# A fitted model's guesses for known or invented materials (not first-principles results)

compound & symmetry & theory & result \\
\hline
NaAlTe5S4 & P-42m & ML-r2SCAN+rVV10 shifted to the HSE06 gap & onset of direct absorption at 10 per μm 1.7 eV \\
F6 O1 Sr2 V1 & Cc & ML-r2SCAN+U & magnetisation 0.08 T \\
F19 In2 O1 Sb2 Tl3 & P-1 & ML-r2SCAN shifted to the HSE06 gap & refractive index at 589 nm 1.6 \\
MgCdS2 & Amm2 & ML-r2SCAN+rVV10 & mean phonon frequency 209 cm-1 \\
Cu2NiRhF8 & P2/m & ML-r2SCAN+U & widest phonon gap 11 cm-1 \\
Sn1 Sr1 & R3m & ML-r2SCAN+rVV10 & reflectance (450 nm) 49 % \\
Hf1 Tb2 & Pnma & ML-r²SCAN & highest plasma frequency 2.8 eV \\
F5 Ni2 O1 Sr1 & P-42m & ML-r2SCAN+U shifted to the HSE06 gap & refractive index at 589 nm (across c) 1.7 \\